{"formula": "CrF₃·9H₂O", "sg": "R3, rhombohedral", "xc": "ML-r2SCAN+U", "remark": "without LO-TO splitting", "highest zone-center phonon [cm⁻¹]": 3631}
{"formula": "Zn₃CoAl₈O₁₆", "sg": "P4̄m2, tetragonal", "xc": "ML-r2SCAN+U", "remark": "without LO-TO splitting", "highest zone-center phonon [cm⁻¹]": 777}
{"formula": "Y₃CuSn₄S₁₀", "sg": "I4̄2m, tetragonal", "xc": "ML-r²SCAN", "remark": "without LO-TO splitting", "highest zone-center phonon [cm⁻¹]": 310}
{"formula": "Hf₁₂Mg₂VSe₈S₁₆", "sg": "Pmc2₁, orthorhombic", "xc": "ML-r²SCAN", "remark": "without LO-TO splitting", "highest zone-center phonon [cm⁻¹]": 370}
{"formula": "CaThF6", "sg": "R-3", "xc": "ML-r2SCAN+U", "remark": "without LO-TO splitting", "highest zone-center phonon [cm⁻¹]": 537}
{"formula": "RuP3O9", "sg": "P-1", "xc": "ML-r²SCAN", "remark": "without LO-TO splitting", "highest zone-center phonon [cm⁻¹]": 1277}
{"formula": "SmVO₄", "sg": "P2₁/c, monoclinic", "xc": "ML-r2SCANh", "remark": "without LO-TO splitting", "highest zone-center phonon [cm⁻¹]": 939}
{"formula": "FeB2Rh2W6C4", "sg": "R-3m", "xc": "ML-r²SCAN", "remark": "without LO-TO splitting", "highest zone-center phonon [cm⁻¹]": 779}
{"formula": "As₂Se₂O", "sg": "R3̄m, rhombohedral", "xc": "ML-r2SCAN+rVV10", "remark": "without LO-TO splitting", "highest zone-center phonon [cm⁻¹]": 477}
{"formula": "ordered GeSe₀.₇₅S₀.₂₅", "sg": "P1̄, triclinic", "xc": "ML-r2SCAN+rVV10", "remark": "without LO-TO splitting", "highest zone-center phonon [cm⁻¹]": 291}
{"formula": "Sr₆Al₂GaAg₃O₁₂", "sg": "Amm2, orthorhombic", "xc": "ML-r²SCAN", "remark": "without LO-TO splitting", "highest zone-center phonon [cm⁻¹]": 792}
{"formula": "GdGePSeS₅", "sg": "P2₁/m, monoclinic", "xc": "ML-r2SCAN+rVV10", "remark": "without LO-TO splitting", "highest zone-center phonon [cm⁻¹]": 589}
{"formula": "Ba₃Al₂O₅Te", "sg": "P2₁3, cubic", "xc": "ML-HSE06", "remark": "without LO-TO splitting", "highest zone-center phonon [cm⁻¹]": 883}
{"formula": "Na₂BiSbS₄", "sg": "Cm, monoclinic", "xc": "ML-r²SCAN", "remark": "without LO-TO splitting", "highest zone-center phonon [cm⁻¹]": 291}
{"formula": "MgCrO4", "sg": "I4mm", "xc": "ML-r²SCAN", "remark": "without LO-TO splitting", "highest zone-center phonon [cm⁻¹]": 1030}
{"formula": "GdScO₃", "sg": "P6₃cm, hexagonal", "xc": "ML-r²SCAN", "remark": "without LO-TO splitting", "highest zone-center phonon [cm⁻¹]": 680}